ML-r2SCAN with HSE06 band edges gives a ZrCr2 contact to F-terminated diamond (111) (remark: this method failed a lab check) an n-type SBH of 0.44 eV.
an ML model of a dielectric-dependent hybrid with spin–orbit coupling gives the SrSnO3/AgSbO3 interface on a (001) BaTiO3 substrate (remark: this method failed a lab check) a conduction band offset Ec(AgSbO3) − Ec(SrSnO3) of -2.28 eV.
ML-DFT (r2SCAN) predicts that the Sr3RuSb3 (011) surface (P1, triclinic) has an E_vac − EF of 3.03 eV.
ML-r2SCAN+rVV10 predicts that the Mg3Ge2Te2 (10-17) surface (R-3m, rhombohedral) has an E_vac − EF of 4.09 eV.
ML-DFT (r2SCAN) gives the La12Ni6In (321) surface (Im-3, cubic) an E_vac − EF of 2.81 eV.
ML-DFT (r2SCAN) predicts that SbHf on an a-HfO2 substrate (remark: a learned potential made the glass; this method failed a lab check) has an eWF of 3.66 eV.
ML-DFT (r2SCAN) gives Mg6Si2Ge7 (Cc, monoclinic) (temperature: 300) an isotropic average of the lattice thermal conductivity tensor at 300 K without isotopic disorder (phonon Boltzmann equation, r2SCAN meta-GGA) of 1.34 W/m·K.
ML-DFT (r2SCAN) predicts that Y2MgPt3 (Cm, monoclinic) has a ΔHf of -1.15 eV per atom.
ML-DFT (r2SCAN) predicts that Hf2GeSb (P63/mmc) has a ρ(300 K) of 29.1 μΩ-cm.
ML-DFT-PBEsol gives AgV2O4 (Fd-3m, cubic) an estimated band gap of 0.00 eV.
ML-DFT (r2SCAN) gives CaMg6MnGa (C2/m) a ΔHf of -0.05 eV per atom.
ML-r2SCAN+rVV10 gives the RhTe2/single-layer PtSe2 junction an unrelaxed W_sep of 0.38 J/m².
ML-r2SCAN+rVV10 gives La6SbAs3S2 (C2/m) an elastic shear modulus of 43.0 GPa.
ML-r2SCAN+rVV10, quasi-harmonic to first order gives Al2CN (Imm2, orthorhombic) a r²SCAN orientation-averaged coefficient of linear thermal expansion at 300 K of 4.4 ×10⁻⁶ K⁻¹.
ML-r2SCAN with HSE06's shift predicts that melt-quenched amorphous Y0.72Hf0.2Al0.08O0.64N0.64 (remark: a learned potential made the glass; this method failed a lab check) has an estimated Tauc-plot optical bandgap of 3.19 eV.
ML-DFT (r2SCAN) predicts that the KGd(CO3)2 (11-1) surface (C2/c, monoclinic) has an E_vac − E_VBM of 6.08 eV.